ML estimates for possibly hypothetical materials:

Task: estimate the ML-r²SCAN result for Al2Zn9Ga7Ge7Pd10 in Pmmm.
Answer: formation energy -0.3 eV/atom

Task: estimate the ML-r²SCAN result for amorphous SiO2/HfO2 with an oxide layer of B, at 3.6×10¹⁴ cations/cm² (remark: a learned potential made the glass; this method failed a lab check; the HfO2 is largely crystalline).
Answer: threshold shift -0.14 V

Task: estimate the ML-r²SCAN+rVV10 result for LaIn3Te6 in P4/ncc (at 300 K).
Answer: isotopically pure lattice thermal conductivity 1.1 W/(m K)

Task: estimate the ML-r²SCAN+rVV10 with HSE06 band edges result for Sr₃As₄(010) [Fdd2] covered by Pb₂O₃(100) [P2₁/c].
Answer: valence offset (film less substrate) -1.4 eV

Task: estimate the ML-HSE06 result for a K dopant on a Ba site in BaLaAuSeS₂ in No. 63 (remark: further charges may be stable).
Answer: transition level above valence band (0/-1) 0.0 eV

Q: What does ML-LDA give for the Sc₂IrSi (0001) surface in No. 194?
A: The surface energy is 1.5 J/m2.

Q: What does ML-r²SCAN give for the YGa₂/InAlAs₂(001) metal-semiconductor junction?
A: The interface energy is 0.0 J/m².

Task: estimate the ML-r²SCAN result for Sn4N4ClO16F3 in C2/c.
Answer: estimated band gap 3.3 eV

Q: What does ML-HSE06 + spin-orbit coupling give for GaAs/Al0.4375Ga0.5625As0.3125P0.6875 on GaAs0.75P0.25(110) (remark: this method failed a lab check)?
A: The electron barrier from the first layer into the second is 0.1 eV.

Q: What does ML-r²SCAN give for the (11-20) surface of Ba6ZnSn(GaO3)6 in R-3 (from the bulk band edges)?
A: The ionization potential is 4.3 eV.

Q: What does ML-r²SCAN give for CaLa2Hg3Pb3 in Pm?
A: The plasma frequency is 1.8 eV.

Task: estimate the ML-r²SCAN+rVV10 with HSE06 band edges result for GaAs(110) [F-43m] covered by ThCu₂P₂(0001) [P-3m1], fit 2.
Answer: valence offset (film less substrate) 0.3 eV

Task: estimate the ML-r²SCAN result for S in Al at 550 K.
Answer: free energy of segregation to grain boundaries -1.1 eV

Q: What does an ML model of an optimally tuned hybrid with spin-orbit coupling give for barium zirconium sulfide in No. 62?
A: The estimated band gap is 1.9 eV.

Q: What does ML-r²SCAN give for the (101) surface of Bi24HfSi5O48 in P2/m?
A: The ionization potential is 5.4 eV.

Task: estimate the ML-r²SCAN result for SrCaGa₄Te₄S₄ in No. 15 (temperature: 300).
Answer: mean lattice thermal conductivity with one isotope of each element at 300 K by the Boltzmann equation in r2SCAN 0.8 W/(m K)

Task: estimate the ML model of the study of adsorption in HSE06+D4 (starting from r²SCAN's structures) result for the Sc₃B₃N (1 0 0) surface in No. 63.
Answer: adsorption energy of H by HSE06+D4 -1.5 eV

Task: estimate the ML-r²SCAN, quasi-harmonic to first order result for RaSr₂Ti₂WO₉ in No. 4.
Answer: mean linear thermal expansion at 300 K by r2SCAN 8 10⁻⁶/K

Q: What does ML-r²SCAN give for amorphous Al54Cs30La16 oxide (remark: a learned potential made the glass)?
A: The static dielectric constant is 11.

Task: estimate the ML-r²SCAN+rVV10 result for Ca₃PI₃ in No. 214 (at 300 K).
Answer: isotopically pure lattice thermal conductivity 1.4 W/(m K)

Q: What does ML-HSE06 give for a Cr dopant on a Si site in AgGaSiS₄ in No. 82 (remark: further charges may be stable)?
A: The transition level above valence band (+1/0) is 0.2 eV.

Task: estimate the ML-r²SCAN+rVV10 result for Sb₃AsTe₆ in No. 11.
Answer: electron effective mass 0.25 m_e

Q: What does ML-r²SCAN give for MnSi on H-terminated diamond(111)?
A: The interface energy is 1.7 J/m².

Q: What does ML-HSE06 give for CoTiF₆ in No. 12?
A: The estimated band gap is 3.8 eV.

Q: What does ML-r²SCAN+rVV10 with HSE06 band edges give for NdZn(100) [Pm-3m]/CaTe(100) [Fm-3m] (remark: this method failed a lab check; 4f levels left out)?
A: The electron barrier is 0.3 eV.

Task: estimate the ML-r²SCAN result for the La₃GaC₂ (10-10) surface in No. 194.
Answer: work function 2.4 eV

Task: estimate the ML-RPBE result for the Au₅Zn₄ (1 0 0) surface in No. 71.
Answer: adsorption energy of CO by RPBE -0.1 eV

Q: What does ML-r²SCAN give for the iron rhodium (1 1 2) surface in No. 221?
A: The surface energy is 2.4 J/m2.

Q: What does an ML model of a dielectric-dependent hybrid + spin-orbit coupling give for the LaScO₃–SrZr₀.₇₅Ti₀.₂₅O₃ heterointerface, coherently strained to (001)-oriented LaScO₃ (remark: this method failed a lab check)?
A: The hole barrier from the first layer into the second is 0.2 eV.

Q: What does ML-r²SCAN give for Ca5Zr9 in R-3m?
A: The formation energy is 0.1 eV/atom.

Q: What does ML-r²SCAN+rVV10 give for SrSn2Te3 in Immm?
A: The bulk modulus is 42 GPa.

Task: estimate the ML model of a dielectric-dependent hybrid + spin-orbit coupling result for the β-AlGaO₃–β-(Al₀.₇₅Ga₀.₂₅)₂O₃ heterointerface, coherently strained to (−201)-oriented β-Al₀.₅Ga₁.₅O₃ (remark: this method failed a lab check).
Answer: electron barrier from the first layer into the second 0.4 eV